Within ML-HSE, a substitutional Sb impurity at the Te site (Sb_Te) in CaTe in Fm-3m, #225 (remark: further charges may be stable) is found to have a (0/+) donor level above the valence band of 0.10 eV.

An O vacancy defect (Vac_O) in SrAc2O4 in Fd-3m, #227 was studied in ML-HSE (remark: further charges may be stable), where its (0/+) donor level above the valence band equals 3.87 eV.

A substitutional Li impurity at the Zn site (Li_Zn) in ZnO in F-43m, #216 was studied in ML-r2SCAN with HSE06 band edges (remark: further charges may be stable), where its (0/+) donor level above the valence band equals 0.03 eV.

Within ML-HSE, a thulium-on-potassium substitution in K2AuP in Cmcm (remark: further charges may be stable; 4f levels left out) is found to have a (0/+) donor level above the valence band of 1.29 eV.

Within ML-HSE, Zn on the Se site (Zn_Se) in Zn4Se3S in P-43m, #215 (remark: further charges may be stable) is found to have a (0/+) donor level above the valence band of 1.67 eV.

A substitutional P impurity at the C site (P_C) in SiC in F-43m, #216 was studied in ML-HSE (remark: further charges may be stable), where its (0/+) donor level above the valence band equals 2.22 eV.

An O vacancy defect (Vac_O) in CsRb3Dy4O8 in R-3m, #166 was studied in ML-DD-RSH-CAM (remark: further charges may be stable; 4f levels left out), where its (0/+) donor level above the valence band equals 5.18 eV.

Within ML-HSE, a substitutional Te impurity at the Bi site (Te_Bi) in BiI3 in P-31m, #162 (remark: further charges may be stable) is found to have a (0/+) donor level above the valence band of 1.48 eV.

A substitutional Al impurity at the Sc site (Al_Sc) in Sc2(CN2)3 in R-3c, #167 was studied in ML-r2SCAN with HSE06 band edges (remark: further charges may be stable), where its (0/+) donor level above the valence band equals 0.54 eV.

H on O's site in BaZnO2 in Pnma was studied in ML-DD-RSH-CAM (remark: further charges may be stable), where its (0/+) donor level above the valence band equals 4.56 eV.

Er on Cd's site in AgCuCdSiS4 in I-4 was studied in ML-r2SCAN with HSE06 band edges (remark: further charges may be stable; 4f levels left out), where its (0/+) donor level above the valence band equals 2.07 eV.

Within ML-HSE, a substitutional Mn impurity at the Be site (Mn_Be) in clinobarylite (BaBe2Si2O7) (remark: further charges may be stable) is found to have a (0/+) donor level above the valence band of 2.26 eV.

O on the P site (O_P) in AgCuPO4 in P-1, #2 was studied in ML-r2SCAN with HSE06 band edges (remark: further charges may be stable), where its (0/+) donor level above the valence band equals 0.73 eV.

Within ML-r2SCAN+rVV10 with HSE06 band edges, S on the Mn site (S_Mn) in MnS in Fm-3m, #225 (remark: further charges may be stable) is found to have a (0/+) donor level above the valence band of 0.52 eV.

Within ML-HSE, Al on Mg's site in BiMgVO5 in P21/c (remark: further charges may be stable) is found to have a (0/+) donor level above the valence band of 3.31 eV.

Within ML-HSE, an O vacancy defect (Vac_O) in Ag3Ta7O19 in P63/m, #176 (remark: further charges may be stable) is found to have a (0/+) donor level above the valence band of 2.65 eV.

H on Se's site in Al2OSe2 in P21/c was studied in ML-HSE (remark: further charges may be stable), where its (0/+) donor level above the valence band equals 2.11 eV.

Within ML-HSE, interstitial H in Mg2AlTaO6 in P42/nmc (remark: further charges may be stable) is found to have a (0/+) donor level above the valence band of 4.39 eV.

A substitutional Co impurity at the Zr site (Co_Zr) in Ca3ZrSi2O9 in P21/c, #14 was studied in ML-r2SCAN with HSE06 band edges (remark: further charges may be stable), where its (0/+) donor level above the valence band equals 1.11 eV.

Within ML-r2SCAN+rVV10 with HSE06 band edges, a substitutional Sb impurity at the Se site (Sb_Se) in RaDy4As2Se3N in P-1, #2 (remark: further charges may be stable; 4f levels left out) is found to have a (0/+) donor level above the valence band of 0.36 eV.

A F vacancy defect (Vac_F) in Zn4Ag6RhF23 in P-1, #2 was studied in ML-r2SCAN with HSE06 band edges (remark: further charges may be stable), where its (0/+) donor level above the valence band equals 0.99 eV.

Within ML-DD-RSH-CAM, Al on P's site in GaAl4P5 in Imm2 (remark: further charges may be stable) is found to have a (0/+) donor level above the valence band of 1.22 eV.

A Br vacancy defect (Vac_Br) in ThNBr in P4/nmm, #129 was studied in ML-HSE (remark: further charges may be stable), where its (0/+) donor level above the valence band equals 2.94 eV.

A substitutional Br impurity at the O site (Br_O) in CuAsO4 in C2/m, #12 was studied in ML-HSE (remark: further charges may be stable), where its (0/+) donor level above the valence band equals 1.19 eV.